# Surrogate-model predictions for possibly hypothetical materials (not first-principles results)

C5H5NiIN6O in P21/c by ML-r2SCAN+SOC => valence spin splitting coefficient α 0.0000 eV Å
orthorhombic Na₈As₂Te in #71 by ML-r2SCAN+SOC => valence spin splitting coefficient α 0.0000 eV Å
monoclinic GeNS in #14 by ML-r2SCAN+SOC => valence spin splitting coefficient α 0.0000 eV Å
monoclinic K₂SrCeS₄ in #10 by ML-r2SCAN+SOC => valence spin splitting coefficient α 0.0000 eV Å